ML estimates for real and hypothetical materials.

When amorphous As₂₄S₇₂Sb₄ is calculated with ML-r²SCAN with HSE06's shift (remark: a learned potential made the glass; this method failed a lab check), the estimated E_Tauc is 2.07 eV. When amorphous Ge₄₀Sb₆Se₂₅Te₂₉ is calculated with ML-r²SCAN with HSE06's shift (remark: a learned potential made the glass; this method failed a lab check), the estimated E_Tauc is 0.60 eV. When amorphous Mg40Ca34Al26 oxynitride with 6% N is calculated with ML-r²SCAN with HSE06's shift (remark: a learned potential made the glass; this method failed a lab check), the estimated E_Tauc is 4.13 eV. When amorphous Ga44Zn35W21 oxide is calculated with ML-r²SCAN with HSE06's shift (remark: a learned potential made the glass; this method failed a lab check), the estimated E_Tauc is 4.00 eV. When amorphous Hf₀.₆₄Al₀.₁₇P₀.₁₅Ba₀.₀₄O₁.₉₅ is calculated with ML-r²SCAN with HSE06's shift (remark: a learned potential made the glass; this method failed a lab check), the estimated E_Tauc is 5.76 eV. We ran ML-r²SCAN with HSE06's shift on amorphous Hf₀.₆₁Ti₀.₂₁Pb₀.₁₈O₁.₈₂ (remark: a learned potential made the glass; this method failed a lab check) and found that its estimated E_Tauc is 3.95 eV. We ran ML-r²SCAN with HSE06's shift on amorphous Zr₀.₃₉La₀.₃₄Al₀.₂₇O₁.₆₉₅ (remark: a learned potential made the glass; this method failed a lab check) and found that its estimated E_Tauc is 5.38 eV. We ran ML-r²SCAN with HSE06's shift on amorphous Ba₀.₇₈Si₀.₂₂O₁.₂₂ (remark: a learned potential made the glass; this method failed a lab check) and found that its estimated E_Tauc is 4.31 eV. We ran ML-r²SCAN with HSE06's shift on amorphous SiCaAlOxNy (Si:Ca:Al = 72:17:11, O:N = 49:51) (remark: a learned potential made the glass; this method failed a lab check) and found that its estimated E_Tauc is 5.10 eV. We ran ML-r²SCAN with HSE06's shift on amorphous ScYOxNy (Sc:Y = 69:31, O:N = 74:26) (remark: a learned potential made the glass; this method failed a lab check) and found that its estimated E_Tauc is 3.60 eV. When amorphous Co97Nb3 oxide is calculated with ML-r²SCAN with HSE06's shift (remark: a learned potential made the glass; this method failed a lab check), the estimated E_Tauc is 3.64 eV. When amorphous SiZnOxNy (Si:Zn = 69:31, O:N = 53:47) is calculated with ML-r²SCAN with HSE06's shift (remark: a learned potential made the glass; this method failed a lab check), the estimated E_Tauc is 4.11 eV. We ran ML-r²SCAN with HSE06's shift on amorphous AlYPOxNy (Al:Y:P = 65:19:16, O:N = 51:49) (remark: a learned potential made the glass; this method failed a lab check) and found that its estimated E_Tauc is 4.45 eV. When amorphous Hf45Al29Sc21Y5 oxynitride with 8% N is calculated with ML-r²SCAN with HSE06's shift (remark: a learned potential made the glass; this method failed a lab check), the estimated E_Tauc is 4.62 eV. When amorphous P₃₅Se₆₅ is calculated with ML-r²SCAN with HSE06's shift (remark: a learned potential made the glass; this method failed a lab check), the estimated E_Tauc is 1.74 eV. When amorphous Ba87La13 oxide is calculated with ML-r²SCAN with HSE06's shift (remark: a learned potential made the glass; this method failed a lab check), the estimated E_Tauc is 3.59 eV. We ran ML-r²SCAN with HSE06's shift on amorphous Si85Y15 oxynitride with 20% N (remark: a learned potential made the glass; this method failed a lab check) and found that its estimated E_Tauc is 5.43 eV. We ran ML-r²SCAN with HSE06's shift on amorphous Zr77Co23 oxynitride with 27% N (remark: a learned potential made the glass; this method failed a lab check) and found that its estimated E_Tauc is 3.33 eV. We ran ML-r²SCAN with HSE06's shift on amorphous Ge3Se90S7 (remark: a learned potential made the glass; this method failed a lab check) and found that its estimated E_Tauc is 1.52 eV. We ran ML-r²SCAN with HSE06's shift on amorphous Ta77Ga16Al7 oxide (remark: a learned potential made the glass; this method failed a lab check) and found that its estimated E_Tauc is 4.76 eV. When amorphous Co46Hf45Ti9 oxide is calculated with ML-r²SCAN with HSE06's shift (remark: a learned potential made the glass; this method failed a lab check), the estimated E_Tauc is 4.12 eV. When amorphous Al₀.₃₇Na₀.₃₃Si₀.₁₇Ca₀.₁₃O₁.₁₉ is calculated with ML-r²SCAN with HSE06's shift (remark: a learned potential made the glass; this method failed a lab check), the estimated E_Tauc is 5.25 eV. When amorphous N57Pd43 oxide is calculated with ML-r²SCAN with HSE06's shift (remark: a learned potential made the glass; this method failed a lab check), the estimated E_Tauc is 3.45 eV. We ran ML-r²SCAN with HSE06's shift on amorphous Ta30Te51Se19 (remark: a learned potential made the glass; this method failed a lab check) and found that its estimated E_Tauc is 1.39 eV. We ran ML-r²SCAN with HSE06's shift on amorphous Ge₃₅Si₃₄Te₃₁ (remark: a learned potential made the glass; this method failed a lab check) and found that its estimated E_Tauc is 0.63 eV. We ran ML-r²SCAN with HSE06's shift on amorphous Sn₀.₉₄Si₀.₀₆O₂ (remark: a learned potential made the glass; this method failed a lab check) and found that its estimated E_Tauc is 2.27 eV. We ran ML-r²SCAN with HSE06's shift on amorphous Si₀.₇₈Ge₀.₁₇Hf₀.₀₅O₂ (remark: a learned potential made the glass; this method failed a lab check) and found that its estimated E_Tauc is 6.22 eV. When amorphous Zr₀.₄₈Ga₀.₃₃W₀.₁₉O₂.₀₂₅ is calculated with ML-r²SCAN with HSE06's shift (remark: a learned potential made the glass; this method failed a lab check), the estimated E_Tauc is 4.29 eV. We ran ML-r²SCAN with HSE06's shift on amorphous Si69Co25Sr6 oxide (remark: a learned potential made the glass; this method failed a lab check) and found that its estimated E_Tauc is 4.67 eV. When amorphous Sc77Si23 oxynitride with 24% N is calculated with ML-r²SCAN with HSE06's shift (remark: a learned potential made the glass; this method failed a lab check), the estimated E_Tauc is 4.18 eV. When amorphous Ge₁₃S₃Te₈₄ is calculated with ML-r²SCAN with HSE06's shift (remark: a learned potential made the glass; this method failed a lab check), the estimated E_Tauc is 0.57 eV. We ran ML-r²SCAN with HSE06's shift on amorphous Ga₁₁Se₇₈Sn₁₁ (remark: a learned potential made the glass; this method failed a lab check) and found that its estimated E_Tauc is 1.21 eV.